Output of a DFT surrogate for possibly hypothetical materials (not simulated directly).

formula	space group	method	elastic modulus (E) [GPa]
tetragonal La₂Ni₄CuN₃	P4̄m2	ML-r²SCAN	161